Estimated by a model fitted to DFT

SrSn(010) [Cmcm]/MnIr(110) [P4/mmm] interface
functional: ML-estimated r²SCAN+rVV10
work per unit area to separate the interface into two free surfaces: 1.9 J m-2

Ni3B(011) [Pnma]/K2Pt(110) [Fm-3m] interface
functional: ML-estimated r²SCAN+rVV10
remark: this method failed a lab check: work of separation
work per unit area to separate the interface into two free surfaces: 2 J m-2